compound & space group & functional & bulk modulus [GPa] \\
\hline
Y10AgBi4Pt & R-3 & ML-r2SCAN+rVV10 & 62 \\
CdN₄Ti₆ & #14 & ML-r2SCAN & 189 \\
C11H12N4O & P-1 & ML-r2SCAN+rVV10 & 13.6 \\
AuBa₂Pt₂Sn₃ & #63 & ML-r2SCAN & 68 \\
Ca(PF6)2 & P-4m2 & ML-r2SCAN+rVV10 & 21.7 \\
AgCeGe & #216 & ML-r2SCAN & 70 \\
Li2MgPd3O8 & R-3m & ML-r2SCAN & 118 \\
Cu₅Ir₄Os₂Pd₃Sb & #62 & ML-r2SCAN+rVV10 & 239 \\
F₂Pt & #194 & ML-r2SCAN+rVV10 & 47.2 \\
ordered Ba₀.₂₅Sr₀.₇₅Au & #229 & ML-r2SCAN & 42.1 \\
GeMn₂Sc & #123 & ML-r2SCAN & 79 \\
BC₁₀CdTi₄ & #123 & ML-r2SCAN & 209 \\